About these data: all values are estimated by a machine-learned model of the named method and are neither calculated nor measured. Some random noise has been added.

Turning to the nearest-neighbour pair of an extra Zn atom between lattice sites and the Cd-on-Si substitution in silicon, the estimated HSE06 association energy (energy released on pairing, with all species neutral) amounts to 2.0 eV.
For a single Ag interstitial at the interface that Si(001) forms with amorphous Zr0.6Tm0.4O1.54N0.17 (remark: an idealized interface; a learned potential made the glass), the energy of segregation (dopant at the optimal interface site minus dopant in the semiconductor) at the estimated r2SCAN level of theory is -2.6 eV.
The entry for the Na_i defect and an extra Ag atom between lattice sites on neighbouring sites in ZrO2 (P21/c) records the estimated HSE06 binding energy (drop in energy from two distant neutral defects to one neutral pair) as about 0.7 eV.
In estimated HSE06, the defect-pair binding energy (all species neutral, positive for attraction) associated with the nearest-neighbour pair of the Te-on-Si substitution and interstitial W in Si is 0.6 eV.
Modelling Be substituting for Si paired with the Hf interstitial at nearest-neighbour distance in orthorhombic Si2N2O with estimated HSE06, one finds that the pairing energy (isolated neutral defects minus neutral pair, positive if bound) is about 6.50 eV.
The estimated HSE06 functional places the defect-pair binding energy for the Al_i defect next to the Pt_i defect in cuprite Cu2O (remark: all defects neutral) at 2.6 eV.
In estimated HSE06, the defect binding energy (pair and separate parts all uncharged, positive means bound) associated with a pair of adjacent defects in zinc-blende ZnTe comprising Bi on the Zn sublattice and the Ni_Zn substitutional defect is 1.0 eV.
